Estimates for ideal, clean interfaces

fcc Co(111) on top of trigonal PtSe2(0001) / ML-estimated r2SCAN+rVV10 / work of separation 1.68 J/m²
Fm-3m InTe(100) on Fm-3m Rb2PtCl6(100) / ML-estimated r2SCAN+rVV10 (remark: this method failed a lab check: work of separation) / work of separation 0.19 J/m²
tetragonal Zr9S2(001) on top of CsCl-type LiTl(100) / ML-estimated r2SCAN+rVV10 / work of separation 2.41 J/m²
cubic LaMg(100) on top of hexagonal Hf5Si3(0001) / ML-estimated r2SCAN+rVV10 / work of separation 2.49 J/m²